ML-r2SCAN gives Pt8Zn2Ga [C2/m] an intraband plasma frequency of 3.37 eV.
ML-r2SCAN+rVV10 predicts that amorphous As92Ge8 oxide (remark: a learned potential made the glass) has a formation energy of -1.46 eV/atom.
ML-r2SCAN gives KYMnO4 [Pbcm] an elastic shear modulus of 55 GPa.
ML-HSE06 + SOC gives an AlxGa1−xAs (x = 0.1875)/In0.125Al0.75Ga0.125P0.8125Sb0.1875 heterostructure (substrate: GaAs(001)) (remark: this method failed a lab check) a VBO (Al0.1875Ga0.8125As relative to In0.125Al0.75Ga0.125P0.8125Sb0.1875) of 0.30 eV.